Output of a DFT surrogate for possibly hypothetical materials (not simulated directly):

When CuPd(110) on K-ended KMgF3(001) (cubic perovskite structure) is calculated with ML-r2SCAN+rVV10 with HSE06 band edges, the Schottky barrier height for electrons is 5.57 eV.